Calculated results with some random noise added

crystal  symmetry  case  method  result
HfO2  Pca21  La on Hf's site next to Ta on Hf's site  approximate DFT-HSE06  acceptor ionization energy (0/-1) 4.49 eV
monoclinic ZrO2  P21/c  Mg on Zr's site next to a vacancy of O  approximate DFT-HSE06  binding energy Eb for Mg_Zr⁻² + V_O⁺¹ ⇌ (Mg_Zr–V_O)⁻¹ (energy cost of separating the pair) 0.92 eV
4H-SiC  P63mc  B on C's site next to B on C's site  approximate DFT-HSE06  binding energy Eb for B_C⁰ + B_C⁺¹ ⇌ (B_C–B_C)⁺¹ (energy cost of separating the pair) 1.08 eV
α-quartz O₂Si  P3₂21  Al–Zr complex (Al_Si–Zr_Si)  approximate DFT-HSE06  binding energy Eb for neutral defects (energy cost of separating the pair) 0.61 eV
wurtzite GaN  P6₃mc  interstitial B diffusion, charge state +3  approximate DFT-HSE06  migration barrier within the (0 0 1) plane 1.18 eV